Estimates for ideal, clean interfaces

Pm-3m RuAl(110) on I4/mmm RbAgO(110) by ML-r²SCAN+rVV10 (remark: this method failed a lab check: work of separation) -> work of interfacial separation 0.77 J m-2
film of cubic NbO(100) on cubic GaSb(110) by ML-r²SCAN+rVV10 (remark: this method failed a lab check: work of separation) -> work of interfacial separation 2.15 J m-2
film of cubic CoSi$_2$(110) on α-Li$_3$N(10$\bar{1}$0) by ML-r²SCAN+rVV10 (remark: this method failed a lab check: work of separation) -> work of interfacial separation 1.48 J m-2
film of hexagonal CuAlO$_2$(10$\bar{1}$0) on orthorhombic PbZrO$_3$(001) by ML-r²SCAN+rVV10 -> work of interfacial separation 1.12 J m-2
film of bcc V(100) on C-type Dy$_2$O$_3$(110) by ML-r²SCAN+rVV10 (remark: this method failed a lab check: work of separation) -> work of interfacial separation 2.19 J m-2
Pm-3m Cu3Au(100) on Fm-3m SrS(100) by ML-r²SCAN+rVV10 (remark: this method failed a lab check: work of separation) -> work of interfacial separation 1.06 J m-2
film of orthorhombic FeB(001) on tetragonal Ti$_2$N(111) by ML-r²SCAN+rVV10 -> work of interfacial separation 4.25 J m-2
Fm-3m HfO2(111) on Immm Na2PtO2(011) by ML-r²SCAN+rVV10 -> work of interfacial separation 0.73 J m-2
film of cubic ScB$_{12}$(110) on orthorhombic HfSi$_2$(001) by ML-r²SCAN+rVV10 -> work of interfacial separation 3.04 J m-2
P63/mmc PtSb(10-11) on P6322 Ni3N(0001) by ML-r²SCAN+rVV10 -> work of interfacial separation 3.01 J m-2
film of fcc Pt(111) on orthorhombic PdGe(101) by ML-r²SCAN+rVV10 -> work of interfacial separation 3.61 J m-2
Pa-3 FeS2(100) on Fm-3m Cs2TeCl6(100) by ML-r²SCAN+rVV10 -> work of interfacial separation 0.24 J m-2
film of tetragonal WSi$_2$(001) on cubic HoTe(100) by ML-r²SCAN+rVV10 -> work of interfacial separation 1.78 J m-2
film of rhombohedral MnTiO$_3$(01$\bar{1}$2) on CsCl-type TlCl(100) by ML-r²SCAN+rVV10 -> work of interfacial separation 0.38 J m-2
film of tetragonal Mo$_2$B(001) on cubic VN(100) by ML-r²SCAN+rVV10 -> work of interfacial separation 4.23 J m-2
Pm-3n Nb3Sn(111) on P63/mmc V2GaC(0001) by ML-r²SCAN+rVV10 -> work of interfacial separation 4.39 J m-2
film of cubic GaAs(110) on rhombohedral B(11$\bar{2}$0) by ML-r²SCAN+rVV10 -> work of interfacial separation 1.51 J m-2
Pm-3m LaCd(110) on Cmcm CrB(010) by ML-r²SCAN+rVV10 -> work of interfacial separation 2.89 J m-2
I4/mmm In(101) on I41/a ZrGeO4(001) by ML-r²SCAN+rVV10 (remark: this method failed a lab check: work of separation) -> work of interfacial separation 0.51 J m-2
film of hexagonal NbAu$_2$(11$\bar{2}$0) on rhombohedral AgScO$_2$(0001) by ML-r²SCAN+rVV10 (remark: this method failed a lab check: work of separation) -> work of interfacial separation 2.2 J m-2
film of α-Pt$_2$Si(100) on tetragonal BaHfN$_2$(001) by ML-r²SCAN+rVV10 (remark: this method failed a lab check: work of separation) -> work of interfacial separation 1.13 J m-2
film of ferroelectric orthorhombic HfO$_2$(210) on hexagonal ZnO(11$\bar{2}$0) by ML-r²SCAN+rVV10 -> work of interfacial separation 1.59 J m-2
film of bcc Mo(100) on rutile IrO$_2$(101) by ML-r²SCAN+rVV10 -> work of interfacial separation 4.57 J m-2
film of cubic BaSnO$_3$(110) on monoclinic Gd$_3$BiO$_3$(100) by ML-r²SCAN+rVV10 -> work of interfacial separation 2.07 J m-2
film of hexagonal Re(0001) on hexagonal ZnS(0001)B by ML-r²SCAN+rVV10 (remark: this method failed a lab check: work of separation) -> work of interfacial separation 2.47 J m-2
film of fcc Pd(100) on half-Heusler VFeSb(100) by ML-r²SCAN+rVV10 (remark: this method failed a lab check: work of separation) -> work of interfacial separation 3.57 J m-2
film of orthorhombic AlGaN$_2$(010) [wurtzite (10-10)] on orthorhombic MgSiN$_2$(100) by ML-r²SCAN+rVV10 -> work of interfacial separation 4.06 J m-2
Im-3m Ta(110) on Cmcm Sr2Ta2O7(010) by ML-r²SCAN+rVV10 (remark: this method failed a lab check: work of separation) -> work of interfacial separation 1.45 J m-2
film of pyrochlore Bi$_2$Ru$_2$O$_7$(100) on cubic CoSi(100) by ML-r²SCAN+rVV10 -> work of interfacial separation 1.93 J m-2
film of hexagonal Sr(10$\bar{1}$1) on monoclinic TaAs$_2$(20$\bar{1}$) by ML-r²SCAN+rVV10 -> work of interfacial separation 2.24 J m-2
La(111) in contact with monazite-type LaPO$_4$(010) by ML-r²SCAN+rVV10 (remark: this method failed a lab check: a work of adhesion's change between two substrates) -> work of separation (WoS) 0.96 J m-2
film of fcc Pt(111) on orthorhombic CsO(010) by ML-r²SCAN+rVV10 (remark: this method failed a lab check: work of separation) -> work of interfacial separation 0.93 J m-2